Crystal	Symmetry	Theory	Inverse volume compressibility [GPa]
Y(SO4)Cl	P21/c, No. 14	ML-r2SCAN	60
Ti4AgZn	P4/mmm	ML-r2SCAN	122